Machine-learning estimates for known or invented materials (not simulated directly)

Calculations on tau4-Al3FeSi2 (space group Pbcn) with ML-DFT-r2SCAN yield a mean linear CTE at 300 K of 10 ppm/K. Calculations on Ir5VSr2B2 (space group P4/mbm) with ML-r²SCAN, quasi-harmonic to first order yield a mean linear thermal expansion coefficient at 300 K from r2SCAN of 9 ppm/K. Calculations on TaNdRa2O6 (space group Fm-3m) with ML-r²SCAN, quasi-harmonic to first order yield a mean linear thermal expansion coefficient at 300 K from r2SCAN of 7 ppm/K. Calculations on Ca2NbMg (space group Cmcm) with ML-r²SCAN, quasi-harmonic to first order yield a mean linear thermal expansion coefficient at 300 K from r2SCAN of 16 ppm/K. With ML-r²SCAN+rVV10, quasi-harmonic to first order, we obtain for ZrTlLi2CsO4 (space group Ima2) a mean linear thermal expansion coefficient at 300 K from r2SCAN of 16 ppm/K. With ML-DFT-r2SCAN, we obtain for Al5Cr2 (space group P63/mmc) a mean linear CTE at 300 K of 13 ppm/K. With ML-DFT-r2SCAN, we obtain for FeNiGe (space group P-3m1) a mean linear CTE at 300 K of 16 ppm/K. With ML-DFT-r2SCAN, we obtain for ZrCa4N4 (space group C2/c) a mean linear CTE at 300 K of 9 ppm/K. With ML-r²SCAN, quasi-harmonic to first order, we obtain for AlBiO3 (space group Pcca) a mean linear thermal expansion coefficient at 300 K from r2SCAN of 4 ppm/K. Calculations on MoCoNdO6 (space group P6322) with ML-r²SCAN, quasi-harmonic to first order yield a mean linear thermal expansion coefficient at 300 K from r2SCAN of 5 ppm/K. Calculations on Zn4PoS3 (space group R3m) with ML-r²SCAN+rVV10 yield a mean linear CTE at 300 K of 8 ppm/K. Calculations on InIrBa6 (space group C2/m) with ML-r²SCAN, quasi-harmonic to first order yield a mean linear thermal expansion coefficient at 300 K from r2SCAN of 18 ppm/K. Calculations on W2AgNiLaNa2O11 (space group P-1) with ML-DFT-r2SCAN yield a mean linear CTE at 300 K of 12 ppm/K. With ML-r²SCAN, quasi-harmonic to first order, we obtain for BeNbZr2B5 (space group Amm2) a mean linear thermal expansion coefficient at 300 K from r2SCAN of 5 ppm/K. With ML-r²SCAN, quasi-harmonic to first order, we obtain for DyOF (space group R-3m) a mean linear thermal expansion coefficient at 300 K from r2SCAN of 11 ppm/K. Calculations on Lu2MgAs2I6 (space group P4mm) with ML-r²SCAN, quasi-harmonic to first order yield a mean linear thermal expansion coefficient at 300 K from r2SCAN of 21 ppm/K. With ML-r²SCAN, quasi-harmonic to first order, we obtain for CrNb4Si3 (space group I4/mcm) a mean linear thermal expansion coefficient at 300 K from r2SCAN of 7 ppm/K. With ML-r²SCAN, quasi-harmonic to first order, we obtain for Be2CO4 (space group P21/c) a mean linear thermal expansion coefficient at 300 K from r2SCAN of 6 ppm/K. With ML-r²SCAN, quasi-harmonic to first order, we obtain for Re6Ca4O19 (space group P-1) a mean linear thermal expansion coefficient at 300 K from r2SCAN of 4 ppm/K. With ML-r²SCAN, quasi-harmonic to first order, we obtain for ZrGe3O8 (space group P2/c) a mean linear thermal expansion coefficient at 300 K from r2SCAN of 5 ppm/K. With ML-r²SCAN, quasi-harmonic to first order, we obtain for SiAl7N12 (space group Pm) a mean linear thermal expansion coefficient at 300 K from r2SCAN of 3 ppm/K. Calculations on strontium metaborate (SrB2O4) (space group Pnma) with ML-r²SCAN, quasi-harmonic to first order yield a mean linear thermal expansion coefficient at 300 K from r2SCAN of 10 ppm/K. With ML-r²SCAN, quasi-harmonic to first order, we obtain for In2Ir3Zr2 (space group R-3m) a mean linear thermal expansion coefficient at 300 K from r2SCAN of 8 ppm/K. Calculations on ZnSiO3 (space group C2/c) with ML-r²SCAN, quasi-harmonic to first order yield a mean linear thermal expansion coefficient at 300 K from r2SCAN of 11 ppm/K. With ML-DFT-r2SCAN, we obtain for Sn2Pt5La (space group Immm) a mean linear CTE at 300 K of 11 ppm/K. With ML-r²SCAN+rVV10, we obtain for ordered Al0.875Ga0.125P (space group F-43m) a mean linear CTE at 300 K of 4 ppm/K. Calculations on ZnCN2 (space group I-42d) with ML-DFT-r2SCAN yield a mean linear CTE at 300 K of 2 ppm/K. Calculations on AuP3 (space group Im-3) with ML-DFT-r2SCAN yield a mean linear CTE at 300 K of 10 ppm/K. With ML-r²SCAN, quasi-harmonic to first order, we obtain for Co2Fe3Si4 (space group Cmcm) a mean linear thermal expansion coefficient at 300 K from r2SCAN of 10 ppm/K. Calculations on Mg3BeZn3HgS8 (space group R3m) with ML-r²SCAN+rVV10 yield a mean linear CTE at 300 K of 6 ppm/K. With ML-r²SCAN, quasi-harmonic to first order, we obtain for ErScO3 (space group R-3) a mean linear thermal expansion coefficient at 300 K from r2SCAN of 6 ppm/K. Calculations on LaCr (space group Cmcm) with ML-r²SCAN, quasi-harmonic to first order yield a mean linear thermal expansion coefficient at 300 K from r2SCAN of 14 ppm/K.